Calculated results with some random noise added

| Formula | Symmetry | Case | Method | Remark | Result |
|---|---|---|---|---|---|
| monoclinic HfO2 | P2_1/c | hafnium-site vacancy next to a titanium dopant on a hafnium site (VHf–TiHf) | approximate HSE06 hybrid DFT | the host may rearrange around Ti_Hf–v_Hf(0); Ti_Hf–v_Hf can rearrange into a lower defect; the host may rearrange around v_Hf(0) | binding energy of the complex (Ti_Hf⁰ + V_Hf⁰ ⇌ (Ti_Hf-V_Hf)⁰, positive means attraction) 0.38 eV |
| beta-SiC | - | oxygen dopant on a carbon site next to an aluminum dopant on a silicon site (OC–AlSi) | approximate HSE06 hybrid DFT | - | binding energy of the complex (Al_Si⁻ + O_C²⁺ ⇌ (Al_Si-O_C)⁺, positive means attraction) 1.26 eV |